Surrogate-model predictions

CaF₂(110) (Fm3̄m)/Ba₂NF(011̄2) (R3̄m) | surrogate r²SCAN+rVV10 | work of separation 0.5 J/m²
NbO(110) (niobium monoxide type) covered by Ca(001) | surrogate r²SCAN+rVV10 (remark: this method has passed no lab check, and failed one on pairs that react) | work of separation 2 J/m²
TiC(100) (Fm3̄m)/YSb(100) (Fm3̄m) | surrogate r²SCAN+rVV10 | work of separation 1.5 J/m²
Sb(0001) (R3̄m)/V₃B₄(001) (Immm) | surrogate r²SCAN+rVV10 | work of separation 2.2 J/m²
Cu₃Al(001) (Pmmn)/Zr₃AlN(021) (Cmcm) | surrogate r²SCAN+rVV10 | work of separation 3.4 J/m²
HoMg(100) (Pm3̄m)/TiIr₃(110) (Pm3̄m) | surrogate r²SCAN+rVV10 | work of separation 4.7 J/m²
Ti₂GaN(0001) (P6₃/mmc)/HfW₂(110) (Fd3̄m) | surrogate r²SCAN+rVV10 | work of separation 4.5 J/m²
AlB₂(0001) (P6/mmm)/CoSi(111) (P2₁3) | surrogate r²SCAN+rVV10 | work of separation 4.2 J/m²
Pb(100) (Fm3̄m)/Sr₃GeO(100) (Pnma) | surrogate r²SCAN+rVV10 (remark: this method failed a lab check: work of separation) | work of separation 1 J/m²
NiFe₂O₄(100) (Imma) [spinel (110)]/PbS(110) (Fm3̄m) | surrogate r²SCAN+rVV10 | work of separation 0.9 J/m²
YB₁₂(100) (Fm3̄m)/PdCu₃(100) (Pm3̄m) | surrogate r²SCAN+rVV10 | work of separation 3.5 J/m²
Pnma NaMgF3(010) on P63mc MgTe(11-20) | surrogate r²SCAN+rVV10 | work of separation 0.7 J/m²